Machine-learning estimates, not calculations

monoclinic Ga2O3, Be substituting for Ga paired with a single Nb atom replacing Ga at nearest-neighbour distance by surrogate HSE06 → Fermi-level-dependent binding energy at the host's own trapped hole's level -0.07 eV
Hf0.5Zr0.5O2 in hafnia's polar orthorhombic form, with Hf and Zr in alternate (001) planes, substitutional Si on the Zr site next to a single Sc atom replacing Zr by ML-estimated HSE06 → binding energy (positive if they attract) (between neutral defects) 0.59 eV
monoclinic HfO2 (P21/c), B on Hf's site next to Ta on Hf's site by ML-predicted HSE06 → binding energy of the complex formed via B_Hf(-1) + Ta_Hf(0) → B_Hf–Ta_Hf(-1) 0.32 eV
4H-SiC, diffusing As interstitials in the -1 charge state by estimated r2SCAN → migration enthalpy 1.9 eV
LiTaO3 (R3c), vanadium migration by the interstitial mechanism, rhombohedral, charge +5 by ML-predicted DFT-r2SCAN → migration barrier 3.18 eV
alpha-quartz SiO2, Sb at a site normally held by Si as a nearest neighbour of C occupying one O site by ML-HSE06 → binding energy of the complex formed via C_O(-2) + Sb_Si(-1) → C_O–Sb_Si(-3) -0.38 eV
germanium, Al_Ge-O_Ge complex by ML-HSE06 → E_B (neutral) 1.75 eV
YF3, interstitial Ge atoms [+2], orthorhombic by ML-predicted r2SCAN → long-range migration barrier 1.49 eV